Estimated by a model fitted to DFT

ML-estimated r2SCAN+rVV10 gives P-4m2 Si3Ge(210) [diamond structure (310)] on P21/c La2Si2O7(001) an interface separation energy of 1.71 J/m^2. ML-estimated r2SCAN+rVV10 predicts that Im-3m Mo(100) on Pnma Ca2Ge(011) (remark: this method failed a lab check: work of separation) has an interface separation energy of 2.13 J/m^2. ML-estimated r2SCAN+rVV10 predicts that P4/nmm CaHI(001) with an I-42m Cu₂CdSnS₄(001) overlayer has an interface separation energy of 0.31 J/m^2. ML-estimated r2SCAN+rVV10 predicts that Pm-3m NdHg(110) with an Im-3m Ra(100) overlayer has an interface separation energy of 0.97 J/m^2. ML-estimated r2SCAN+rVV10 predicts that I4₁md NbAs(001) with a Pmmn Cu₃Al(001) overlayer has an interface separation energy of 3.78 J/m^2. ML-estimated r2SCAN+rVV10 gives P6₃/mmc Hf(10-11) with a P6/mmm TiB₂(10-12) overlayer an interface separation energy of 5.39 J/m^2. ML-estimated r2SCAN+rVV10 gives Pm-3m TaIr₃(110) with a Fm-3m Pt(111) overlayer an interface separation energy of 5 J/m^2. ML-estimated r2SCAN+rVV10 predicts that P41212 Ti5Si4(001) on Pn-3m SiC2N4(100) (remark: this method failed a lab check: work of separation) has an interface separation energy of 2.21 J/m^2.